# Surrogate-model predictions for real and hypothetical materials

1. a-Ga0.44Mg0.4Ta0.16O0.792N0.445: ML-HSE06 hybrid DFT (remark: a learned potential made the glass) predicted E_gap (incl. tail states) 3.48 eV
2. amorphous Sr71As22La7 oxide: ML-HSE06 hybrid DFT (remark: a learned potential made the glass) predicted E_gap (incl. tail states) 4.21 eV